# Output of a DFT surrogate for possibly hypothetical materials (not calculations)

[ML-r2SCAN] orthorhombic ordered LaAl0.5Ga6.5Co2Cu7 in Imm2: plasma frequency = 2.92 eV
[ML-r2SCAN] Si4Ge2Te3Pd27 in R-3m: plasma frequency = 2.84 eV
[ML-r2SCAN] tetragonal CrTaN in P4/nmm: plasma frequency = 4.77 eV
[ML-r2SCAN] Ni4InS8 in F-43m: plasma frequency = 1.77 eV
[ML-r²SCAN, from the Fermi surface] monoclinic Ta6Nb in C2/m: mean plasma frequency = 7.42 eV
[ML-r2SCAN] monoclinic La2Au4Zn in C2/m: plasma frequency = 3.65 eV
[ML-r2SCAN] tetragonal MgPt7Sn2P2 in I4/mmm: plasma frequency = 4.22 eV
[ML-r²SCAN+D4, from the Fermi surface] Sc4SiS2 in Cmcm: mean plasma frequency = 2.35 eV
[an ML model of the bands' velocities (r²SCAN, with PBEsol's spin-orbit correction)] rhombohedral Sc3Ta6Al2FeRu10 in R-3m: plasma energy in r2SCAN = 2.60 eV
[ML-r2SCAN] Sr2CaSi6 in P6/mmm: plasma frequency = 5.45 eV
[ML-r2SCAN] orthorhombic Ba2AuAl3 in Fmmm: plasma frequency = 3.16 eV
[ML-r2SCAN] monoclinic WCrSi2 in P2/m: plasma frequency = 2.73 eV
[ML-r2SCAN] In17Sn12 in P3m1: plasma frequency = 4.01 eV
[ML-r2SCAN] monoclinic Nb2V3W2 in P21/c: plasma frequency = 4.80 eV
[ML-r2SCAN] monoclinic Cu28Be3Ge5 in Cm: plasma frequency = 5.46 eV
[ML-r2SCAN] hexagonal Sc4BiP3 in P63/mmc: plasma frequency = 3.24 eV